Machine-learning estimates, not calculations

When Ge(i), q = 0 in CdTe (zinc-blende) is calculated with ML-HSE06, the kinetic barrier to long-range diffusion is 0.53 eV. When molybdenum hopping via vacancies in SiC [F-43m] (3C, on Si's site, paired with a vacancy of Si, charge +2) is calculated with surrogate r2SCAN, the long-range migration barrier is 5.7 eV. We ran estimated r2SCAN on Be_i [+2] in Sc2O3 [Ia-3] (bixbyite) and found that its energy barrier for diffusion (excluding formation) is 1.84 eV. When the +3 state of Sc_i in zinc-blende ZnSe is calculated with ML-estimated HSE06, the kinetic barrier to long-range diffusion is 1.33 eV. When interstitial Nb atoms carrying total charge 0 in orthorhombic Si2N2O is calculated with surrogate r2SCAN, the migration barrier is 0.84 eV. When migration of interstitial Nb in Ga2O3 [C2/m] (β-phase, charge +5) is calculated with ML-r2SCAN, the hopping barrier for long-range diffusion is 1.65 eV. When Zr hopping via vacancies in BeO [P63mc] (wurtzite, on Be's site, paired with a vacancy of Be, charge -2) is calculated with ML-predicted r2SCAN, the migration barrier is 2.46 eV. When Br atom at an interstitial site, q = -1 in hexagonal La2O3 is calculated with ML-estimated HSE06, the energy barrier for diffusion (excluding formation) is 0.83 eV. When interstitial Ag atoms in charge state +2 in cuprite Cu2O is calculated with surrogate HSE06, the migration barrier is 0.43 eV. We ran ML-estimated r2SCAN on the -2 state of Y-site Ni with an adjacent Y vacancy in Y2O3 [Ia-3] (bixbyite) and found that its rate-limiting migration barrier is 2.44 eV. When the P_N-V_N pair carrying total charge +3 in wurtzite AlN is calculated with ML-predicted r2SCAN, the migration barrier is 3.16 eV. When the Zn_Ti-V_Ti pair, q = -6 in TiO2 [P42/mnm] (rutile) is calculated with ML-predicted HSE06, the diffusion barrier is 1.53 eV.